RbNaS [P4/nmm], (100) surface, from the bulk band edges; ML-r2SCAN+rVV10; E_vac − E_VBM: 3.83 eV
In0.25Ga0.75As0.0625Sb0.9375/InxGa1−xSb (x = 0.1875) heterojunction on In0.25Al0.75Sb(001); ML-HSE06 + spin-orbit coupling (remark: this method failed a lab check); conduction band offset ΔE_c (positive if lower in In0.25Ga0.75As0.0625Sb0.9375): 0.08 eV
MnPdSi (210) surface [Pnma, No. 62]; ML-RPBE; RPBE-calculated hydrogen adsorption energy ΔE_H*: -0.24 eV
KNiP3O9 [R3, No. 146]; ML-r2SCAN+U and HSE06; low-frequency dielectric constant: 5.12